Neural-network predictions for materials that may not exist (not simulated directly)

When Bi$_{14}$Sc$_{3}$Hf$_{21}$La$_{7}$Te$_{22}$ in P3m1 is calculated with ML-DFT-r2SCAN, the bulk modulus B is 69 GPa.
We ran ML-r²SCAN+rVV10 on non-crystalline ScAlSiO$_{x}$N$_{y}$ (Sc:Al:Si = 60:26:14, O:N = 69:31) (remark: a learned potential made the glass) and found that its per-atom formation energy is -2.88 eV per atom.
We ran ML-DFT-HSE06 on lanthanum(III) oxide (La$_{2}$O$_{3}$) in P2$_{1}$/c and found that its optical permittivity ε$_{opt}$ is 4.08.
We ran ML-r²SCAN+rVV10 with HSE06 band edges on V$_{2}$AlC(10-10) [P6$_{3}$/mmc] deposited on Mg$_{2}$NF(001) [I4$_{1}$/amd] (remark: this method failed a lab check) and found that its barrier height Φ$_{Bn}$ is 1.30 eV.
When PtGe(101) [Pnma] deposited on CdSnAs$_{2}$(110) [I-42d] is calculated with ML-r²SCAN+rVV10 (remark: this method failed a lab check), the work of separation per unit area is 1.48 J m-2.
When the (110) facet of ordered CaTe$_{0.25}$S$_{0.75}$ in Pm-3m is calculated with ML-DFT-r2SCAN, the surface energy σ is 0.60 J m-2.
We ran ML-r²SCAN with HSE06's shift on amorphous Si55Al26Ca13B6 oxide (remark: a learned potential made the glass; this method failed a lab check) and found that its estimated Tauc bandgap E$_{g}$ is 6.81 eV.
We ran ML-r²SCAN+rVV10 with HSE06 band edges on a CdTe(110) [F-43m]/HfO$_{2}$(001) [P4$_{2}$/nmc] junction and found that its valence band discontinuity ΔE$_{v}$ (positive if higher in CdTe) is 3.26 eV.
When AlGaAs$_{2}$(110) with a CaSi$_{2}$ overlayer is calculated with ML-DFT-r2SCAN, the interface energy per unit area is -0.26 J m-2.
When Lu6AlFe10B3C2 in Cmmm is calculated with ML-DFT-r2SCAN, the intrinsic resistivity at 300 K is 84 uOhm cm.
We ran ML-r²SCAN+rVV10 on YRbNa$_{2}$Br$_{6}$ in R3 and found that its effective mass (holes) is 9.3 m₀.
When In at infinite dilution in metallic rhodium (Rh) in Fm-3m is calculated with ML-DFT-r2SCAN, the solution energy referenced to the solute's elemental chemical potential is -0.41 eV.
We ran ML-r²SCAN+rVV10 on TlKRb$_{2}$Cl$_{4}$ in P2/m and found that its conduction-band effective mass is 0.69 m₀.
When the $\mathrm{Al_{Zr}}$ defect in ordered Hf$_{0.75}$Zr$_{0.25}$O$_{2}$ in P-1 is calculated with ML-r²SCAN with HSE06 band edges (remark: further charges may be stable), the acceptor ionization energy (1−/0) is 1.13 eV.
When NiPb$_{2}$F$_{6}$ in P-3m1 (300 K) is calculated with ML-r²SCAN+U, the isotopically pure lattice thermal conductivity is 1.22 W/(m K).
When a GeTe(11-20) [R3m]/MoO$_{3}$(100) [Pnma] junction is calculated with ML-r²SCAN+rVV10 with HSE06 band edges, the valence band discontinuity ΔE$_{v}$ (positive if higher in GeTe) is 3.02 eV.